Output of a DFT surrogate (not calculations).

Q: What does ML-r²SCAN give for Sb3HfFe8 (R3m, No. 160)?
A: The plasma energy is 2.60 eV.

Task: estimate the ML-r²SCAN result for the (11-23) surface plane of CoBi (P63/mmc, No. 194).
Answer: electron work function 4.25 eV

Q: What does ML-HSE06 with spin–orbit coupling give for InAs0.75Sb0.25/In0.1875Al0.8125As on InP(001) (remark: this method failed a lab check)?
A: The hole barrier from InAs0.75Sb0.25 into In0.1875Al0.8125As is 0.81 eV.

Task: estimate the ML-r2SCAN+rVV10 result for K2Ce4Cu4S9 (C2/m, No. 12).
Answer: estimated bandgap 0.39 eV